Predictions of a model fitted to DFT for materials that may not exist (not first-principles results).

hafnium rhodium antimonide Hf₆RhSb₂ (P6₃/m, hexagonal); ML-r²SCAN; shear modulus: 69 GPa
amorphous Nb57Hf30Pb13 oxide; ML-r2SCAN+rVV10 (remark: a learned potential made the glass); formation energy: -2.99 eV/atom